Output of a DFT surrogate for known or invented materials (not first-principles results):

Formula; Symmetry; Case; Method; Ionization energy [eV]
LuNiSb; No. 216; (100) surface plane, from the bulk band edges; ML-DFT (r2SCAN); 3.63
BaSrMgAs2; Cmc21; (100) surface, from the bulk band edges; ML-r²SCAN+rVV10; 3.81